Learned estimates of DFT results:

Formula, Symmetry, Method, Cohesive energy [eV/atom]
rhombohedral Co₂Mn₂H₂Br₃, #160, ML-r2SCAN+rVV10, 3.31
monoclinic In₁₂Tl₂Cd₅Si₅Sb₄P₂₀, #5, ML-r²SCAN, 3.17
trigonal aluminum magnesium hafnium nitride Al₅Mg₅Hf₄N₆, #156, ML-r²SCAN, 5.06
rhombohedral MgSc₁₆Ga₃Pd₈ intermetallic, #166, ML-r²SCAN, 4.49
tetragonal BiTeS₄, #129, ML-r2SCAN+rVV10, 2.88
trigonal Ga₁₅LiSi₁₆O₄₈, #157, ML-r²SCAN, 5.63
trigonal strontium rhodium titanium oxide Sr₄Rh₂TiO₉, #150, ML-r²SCAN, 5.57
rhombohedral LaYMg₂Ni₈ intermetallic, #160, ML-r²SCAN, 4.32
tetragonal strontium gold oxide SrAu₂O₄, #88, ML-r2SCAN+rVV10, 4.34
orthorhombic Y₃Nb₁₆Ni₈Pt₉ intermetallic, #71, ML-r²SCAN, 6.20
rhombohedral scandium tantalum germanide Sc₁₀Ta₂Ge₃, #161, ML-r2SCAN+rVV10, 5.15
Co2Cu2Pd3W, P-4m2, ML-r²SCAN, 4.67